Surrogate-model predictions

monoclinic HfO2, interstitial Li paired with one O atom in an interstitial position at nearest-neighbour distance by ML-predicted HSE06 (remark: shallow levels aren't counted) -> ε(+2/+1) referenced to the valence band edge 0.6 eV
α-Al2O3 (space group R-3c), nearest-neighbour configuration of an interstitial H atom and one Li atom in place of a host Al atom by ML-HSE06 (remark: shallow levels aren't counted) -> ε(+2/+1) referenced to the valence band edge 0.3 eV
anatase TiO2, complex of a C atom at an interstitial site and interstitial Fe by ML-estimated HSE06 (remark: shallow levels aren't counted) -> transition level above valence band (+7/+6) 1.03 eV
wurtzite GaN, single Nb atom replacing Ga adjacent to interstitial Na by estimated HSE06 (remark: shallow levels aren't counted) -> transition level above valence band (+3/+2) 1.59 eV